## C15H14N3O2Pd (P-1), temperature: 300 K
ML-DFT (r2SCAN) results
frequency below which heat is carried (90%): 139 cm-1

## Ga2RhCrO6 (R3), temperature: 300 K
ML-r2SCAN+U results
frequency below which heat is carried (90%): 172 cm-1

## PdSeS (C2/m), temperature: 300 K
ML-r2SCAN+rVV10 results
frequency below which heat is carried (90%): 128 cm-1

## NaKSe2 (R-3m), at 300 K
ML-DFT (r2SCAN) results
frequency below which heat is carried (90%): 96 cm-1

## ZnInBiTeSe3 (P1), temperature: 300 K
ML-r2SCAN+rVV10 results
frequency below which heat is carried (90%): 61.3 cm-1

## YOI (P4/nmm), temperature: 300 K
ML-r2SCAN+rVV10 results
frequency below which heat is carried (90%): 445 cm-1

## SrGe2B2O8 (Pnnm), temperature: 300 K
ML-DFT (r2SCAN) results
frequency below which heat is carried (90%): 204 cm-1

## MgPtTeO6 (P-31c), temperature: 300 K
ML-DFT (r2SCAN) results
frequency below which heat is carried (90%): 183 cm-1

## AuON (P6mm), at 300 K
ML-r2SCAN+rVV10 results
frequency below which heat is carried (90%): 164 cm-1

## Lu3ScO6 (Cmc21), temperature: 300 K
ML-DFT (r2SCAN) results
frequency below which heat is carried (90%): 164 cm-1

## NaCaAlO3 (C2/m), temperature: 300 K
ML-DFT (r2SCAN) results
frequency below which heat is carried (90%): 295 cm-1

## Tl4SnPbO4 (P213), at 300 K
ML-DFT (r2SCAN) results
frequency below which heat is carried (90%): 71.9 cm-1

## ZnGa2SeS3 (R3m), temperature: 300 K
ML-DFT (r2SCAN) results
frequency below which heat is carried (90%): 100 cm-1

## Cs2ReF6 (Pmmn), temperature: 300 K
ML-DFT (r2SCAN) results
frequency below which heat is carried (90%): 133 cm-1

## CdSc2O4 (Fd-3m), at 300 K
ML-r2SCAN+U results
frequency below which heat is carried (90%): 236 cm-1

## ZnGaSiSb3 (Imm2), at 300 K
ML-r2SCAN+rVV10 results
frequency below which heat is carried (90%): 86 cm-1

## Ba3LaScTe6 (R-3c), at 300 K
ML-r2SCAN+rVV10 results
frequency below which heat is carried (90%): 89 cm-1

## Zn3Al6SiP4Se8 (I-4), at 300 K
ML-r2SCAN+rVV10 results
frequency below which heat is carried (90%): 102 cm-1

## BaSr3Mo2O8 (C2/c), temperature: 300 K
ML-r2SCAN+U results
frequency below which heat is carried (90%): 279 cm-1

## Ra2AlGaO5 (Imma), temperature: 300 K
ML-DFT (r2SCAN) results
frequency below which heat is carried (90%): 325 cm-1

## Sr2SiO4 (Cmce), temperature: 300 K
ML-DFT (r2SCAN) results
frequency below which heat is carried (90%): 282 cm-1

## Mg8Hg3OsS12 (P1), temperature: 300 K
ML-DFT (r2SCAN) results
frequency below which heat is carried (90%): 153 cm-1

## Na2BiSO4F3 (P-3), at 300 K
ML-DFT (r2SCAN) results
frequency below which heat is carried (90%): 216 cm-1

## SrMgAs3O2N5 (P21/c), temperature: 300 K
ML-DFT (r2SCAN) results
frequency below which heat is carried (90%): 194 cm-1